{"compound": "NbPt2 contact to Si(001)", "method": "ML-r2SCAN with HSE06 band edges", "remark": "this method failed a lab check", "Schottky barrier Φn [eV]": 0.64}
{"compound": "GdB2 contact to SiGe(110)", "method": "ML-r2SCAN with HSE06 band edges", "remark": "this method failed a lab check; 4f levels left out", "Schottky barrier Φn [eV]": 0.67}
{"compound": "IrTe2 contact to Si(111), with S segregated at the interface", "method": "ML-r2SCAN with HSE06 band edges", "remark": "this method failed a lab check", "Schottky barrier Φn [eV]": 0.47}
{"compound": "FeB4 on β-Ga2O3(-201)", "method": "ML-r2SCAN with HSE06 band edges", "remark": "this method failed a lab check", "Schottky barrier Φn [eV]": -0.13}
{"compound": "ScCu contact to 4H-SiC(000-1)", "method": "ML-r2SCAN with HSE06 band edges", "remark": "this method failed a lab check", "Schottky barrier Φn [eV]": 1.32}
{"compound": "ScH2 contact to GaN(000-1)", "method": "ML-r2SCAN with HSE06 band edges", "remark": "this method failed a lab check", "Schottky barrier Φn [eV]": 0.31}
{"compound": "HfMo2 contact to Ge(110)", "method": "ML-r2SCAN with HSE06 band edges", "remark": "this method failed a lab check", "Schottky barrier Φn [eV]": 0.49}
{"compound": "ZrRu contact to BeTe(110)", "method": "ML-r2SCAN with HSE06 band edges", "remark": "this method failed a lab check", "Schottky barrier Φn [eV]": 1.41}
{"compound": "MoSi2 on Ge(111)", "method": "ML-r2SCAN with HSE06 band edges", "remark": "this method failed a lab check", "Schottky barrier Φn [eV]": 0.70}
{"compound": "RhGa contact to Si(001), with N segregated at the interface", "method": "ML-r2SCAN with HSE06 band edges", "remark": "this method failed a lab check", "Schottky barrier Φn [eV]": 0.67}
{"compound": "Zr5Ge3 contact to AlGaSb2(001)", "method": "ML-r2SCAN with HSE06 band edges", "remark": "this method failed a lab check", "Schottky barrier Φn [eV]": 0.53}
{"compound": "Fe3Si contact to AlGaN2(000-1)", "method": "ML-r2SCAN with HSE06 band edges", "remark": "this method failed a lab check", "Schottky barrier Φn [eV]": 1.54}
{"compound": "ZrGe contact to CdTe(110)", "method": "ML-r2SCAN with HSE06 band edges", "remark": "this method failed a lab check", "Schottky barrier Φn [eV]": 0.11}
{"compound": "TaPd2 contact to InGaAs2(001)", "method": "ML-r2SCAN with HSE06 band edges", "remark": "this method failed a lab check", "Schottky barrier Φn [eV]": -0.01}
{"compound": "LaZn5 contact to Si(110)", "method": "ML-r2SCAN with HSE06 band edges", "remark": "this method failed a lab check", "Schottky barrier Φn [eV]": 0.47}
{"compound": "MoPt2Si3 contact to GaAs(001)", "method": "ML-r2SCAN with HSE06 band edges", "remark": "this method failed a lab check", "Schottky barrier Φn [eV]": 0.75}
{"compound": "Au2Bi contact to AlGaN2(0001)", "method": "ML-r2SCAN with HSE06 band edges", "remark": "this method failed a lab check", "Schottky barrier Φn [eV]": 1.57}
{"compound": "Y2Au contact to GaN(10-10)", "method": "ML-r2SCAN with HSE06 band edges", "remark": "this method failed a lab check", "Schottky barrier Φn [eV]": 0.94}
{"compound": "Pt3Zn contact to InGaAs2(001)", "method": "ML-r2SCAN with HSE06 band edges", "remark": "this method failed a lab check", "Schottky barrier Φn [eV]": 0.04}
{"compound": "TiPdGe contact to CdS(0001)", "method": "ML-r2SCAN with HSE06 band edges", "remark": "this method failed a lab check", "Schottky barrier Φn [eV]": -0.12}
{"compound": "YZn contact to 6H-SiC(0001)", "method": "ML-r2SCAN with HSE06 band edges", "remark": "this method failed a lab check", "Schottky barrier Φn [eV]": 1.00}
{"compound": "RhAs contact to AlGaAs2(001)", "method": "ML-r2SCAN with HSE06 band edges", "remark": "this method failed a lab check", "Schottky barrier Φn [eV]": 1.03}
{"compound": "OsO2 contact to ZnO(000-1)", "method": "ML-r2SCAN with HSE06 band edges", "remark": "this method failed a lab check", "Schottky barrier Φn [eV]": 1.12}
{"compound": "NbGe2 contact to SiGe(001)", "method": "ML-r2SCAN with HSE06 band edges", "remark": "this method failed a lab check", "Schottky barrier Φn [eV]": 0.68}